crystal  theory  remark  result
melt-quenched amorphous aluminum silicon titanium calcium oxynitride (Si/(Al+Si+Ti+Ca) = 0.25, Ti/(Al+Si+Ti+Ca) = 0.23, Ca/(Al+Si+Ti+Ca) = 0.16, N/(N+O) = 0.17)  ML-r²SCAN+rVV10  a learned potential made the glass  E-modulus 114 GPa
ScAl3–Si (110) interface  ML-r²SCAN  -  specific interfacial energy 0.89 J/m²